Task: estimate the ML-HSE06 result for H at an interstitial site in In9As3Ir2S13 (Pbca) (remark: further charges may be stable).
Answer: transition level above valence band (+1/0) 1.36 eV

Q: What does ML-r2SCAN+rVV10 give for monolayer GeS on Al(100)?
A: The unrelaxed work of separation is 0.58 J/m².

Q: What does ML-r²SCAN give for a neutral vacancy on the In sublattice in In2Ti (Cmmm) (at the In-rich extreme)?
A: The formation energy is 1.23 eV.

Q: What does ML-r²SCAN give for the (001) surface of La2S4O11 (C2/c)?
A: The surface energy is 0.32 J/m².

Task: estimate the ML-r²SCAN result for La2CuSi (P21/m).
Answer: bulk modulus 55 GPa

Q: What does ML-r2SCAN with HSE06's shift give for amorphous P77Ga23 (remark: a learned potential made the glass; this method failed a lab check)?
A: The predicted Tauc gap is 1.80 eV.

Task: estimate the ML-r²SCAN result for MgZrPt2Sb2 (I-42d).
Answer: shear modulus 57 GPa

Task: estimate the ML-r2SCAN+rVV10 result for ZrO2(110) (Pca2_1)/InSb(110) (F-43m) (remark: this method failed a lab check).
Answer: work of separation 0.64 J/m²

Q: What does an ML model of a dielectric-dependent hybrid + spin-orbit coupling give for the SrZrxHf1−xO3 (x = 0.5)/BaZrxSn1−xO3 (x = 0.5) heterojunction, (001) orientation, at the in-plane lattice constant of PbSnO3 (remark: this method failed a lab check)?
A: The electron barrier from the first layer into the second is 0.51 eV.

Task: estimate the ML-r²SCAN result for the (10-1) face of TiIrO4 (P2/c) (from the bulk band edges).
Answer: ionization potential 6.02 eV

Q: What does ML-r2SCAN+rVV10 give for amorphous Y0.42Si0.36B0.22O0.84N0.56 (remark: a learned potential made the glass)?
A: The formation energy is -2.51 eV/atom.

Task: estimate the ML-r2SCAN with HSE06's shift result for amorphous Zr55Y30La15 oxide (remark: a learned potential made the glass; this method failed a lab check).
Answer: predicted Tauc gap 5.23 eV